Calculated results with some random noise added

approximate HSE06 predicts that the B(Si)-C(N) associate in sinoite (Si2N2O) (remark: B_Si–C_N can rearrange into a lower defect) has a binding energy Eb ((B(Si)–C(N))′ from B(Si)′ + C(N)^{×}, energy cost of separating the pair) of 0.28 eV.